non-crystalline Al19.4Hf14.1Ca4.6O61.9 by ML-r2SCAN (remark: a learned potential made the glass) => static dielectric constant 12.9
non-crystalline B:H (59 at.% B and 41 at.% H, 3.434 g/cm3) by ML-r2SCAN (remark: a learned potential made the glass) => static dielectric constant 11.1
non-crystalline Si32.4Sr1.4O66.2 by ML-r2SCAN (remark: a learned potential made the glass) => static dielectric constant 4.27
melt-quenched amorphous Hf0.64Ti0.36OxNy (N/(N+O) = 0.25) by ML-r2SCAN (remark: a learned potential made the glass) => static dielectric constant 25.6
non-crystalline In30Zn8.3Ga3.3O58.3 by ML-r2SCAN (remark: a learned potential made the glass) => static dielectric constant 15.4
non-crystalline Si36.2La2Hf1.2O26.7N34 by ML-r2SCAN (remark: a learned potential made the glass) => static dielectric constant 7.9
non-crystalline Al25.3Hf8Mg4.4Si2.4O52.6N7.2 by ML-r2SCAN (remark: a learned potential made the glass) => static dielectric constant 11.0
non-crystalline Al38.4Sr2.9O55.2N3.5 by ML-r2SCAN (remark: a learned potential made the glass) => static dielectric constant 8.9
non-crystalline Nb15.7Hf15.1O69.3 by ML-r2SCAN (remark: a learned potential made the glass) => static dielectric constant 20.3
melt-quenched amorphous In0.47Ga0.32Hf0.21O1.605 by ML-r2SCAN (remark: a learned potential made the glass) => static dielectric constant 15.5
non-crystalline Ti24.9Ta3.6Al2.3Nb2O67.2 by ML-r2SCAN (remark: a learned potential made the glass) => static dielectric constant 27.4
non-crystalline aluminum-nitrogen (31 at.% Al and 69 at.% N, 2.188 g/cm3) by ML-r2SCAN (remark: a learned potential made the glass) => static dielectric constant 9.5